Formula; Space group; Theory; Bulk modulus [GPa]
CrCu4Ga3 intermetallic; P4/mmm, #123; ML-r2SCAN; 127